Estimates, from a fitted model

For each compound: ML-estimated bandgap [electron-volts]; ML-estimated energy of formation [eV/atom]; ML-estimated static dielectric constant ε(0)
GaI3K: 2.57 -1.05 7.8
NaLuZr8P6O33: 6.19 -3.31 12.0
NbNaMo2O7: 1.39 -2.34 21.6
Cs3Ru2Cl2.7F6.3: 1.97 -2.16 6.3
Rb2SmCu2S4: 1.94 -1.32 11.3
CsGaI4: 3.04 -1.05 5.8
SnAu2O3F2: 1.77 -1.07 11.1
Y0.97Eu0.03PO4: 8.47 -3.43 8.1
TbN3O9: 4.50 -0.99 5.6
CuLa0.06Cr0.94Se2: 0.71 -0.59 17.5
Cd0.5Cu0.0025Te4In2.25Ag0.2475: 0.75 -0.40 13.7
Cs3Sb0.28Bi1.72Cl9: 3.00 -1.62 11.1
NdCuHg2O4: 1.90 -1.52 12.1
RbCdFe3O6: 1.98 -1.67 12.7
La0.48Y5.52Al2GeS14: 2.67 -1.92 14.8
Cd0.21Mg0.79S: 4.03 -1.49 7.1